Machine-learning estimates, not calculations

According to surrogate HSE06, the Ga_N-V_N complex in wurtzite AlN (P63mc) has a binding energy evaluated at mid-gap of 1.22 eV.

At the ML-HSE06 level, Ta_i carrying total charge +2 in WS2 (bulk 2H) shows an activation energy for migration of 1.42 eV.

At the ML-estimated HSE06 level, a vacancy left by a missing Si atom with substitutional Re on the Si site as its nearest neighbour in alpha-quartz SiO2 (P3221) shows a binding energy of the -4 complex of 1.62 eV.

According to ML-estimated HSE06, boron substituting for indium paired with an extra, interstitial fluorine atom in cubic In2O3 has a pair binding energy for a Fermi level at the host's own trapped hole's level of 0.72 eV.

At the ML-predicted HSE06 level, La substituting for Zr paired with one Cu atom in place of a host Zr atom at nearest-neighbour distance in Hf0.5Zr0.5O2 in hafnia's polar orthorhombic form, with Hf and Zr in alternate (001) planes (remark: shallow levels aren't counted) shows a depth of the 0/-1 level below the CBM of 4.61 eV.

According to surrogate HSE06, B on Sn's site next to Sb on Sn's site in rutile SnO2 (P42/mnm) has a binding energy (Fermi level at mid-gap) of 0.55 eV.

At the ML-estimated HSE06 level, the 1NN complex of N at a site normally held by O with the Li_i defect in cuprite Cu2O (remark: shallow levels aren't counted) shows a thermodynamic +1/0 level above the valence band of 0.01 eV.

According to estimated HSE06, the In_Zr-Cl_i complex in monoclinic ZrO2 (remark: shallow levels aren't counted) has a +1/0 ionization level above the VBM of 0.94 eV.

At the surrogate HSE06 level, the O monovacancy adjacent to one N atom in an interstitial position in monoclinic HfO2 (remark: shallow levels aren't counted) shows a depth of the +3/+1 level below the CBM of 4.1 eV.

At the ML-predicted HSE06 level, a complex of substitutional N on the Si sublattice and interstitial Cr in diamond cubic Si (Fd-3m) shows a binding energy for N_Si(-1) + Cr_i(+1) → N_Si–Cr_i(0) of 1.89 eV.

At the ML-estimated HSE06 level, a single Sb atom replacing Si and Sb on the Si sublattice on neighbouring sites in 4H-SiC (P63mc) (remark: shallow levels aren't counted) shows a transition level above valence band (+1/0) of 3.09 eV.

At the estimated HSE06 level, interstitial nickel beside rhenium in place of one molybdenum atom in bulk 2H-MoS2 shows a binding energy (positive if they attract) (Re_Mo(0) + Ni_i(0) → Re_Mo–Ni_i(0)) of 0.09 eV.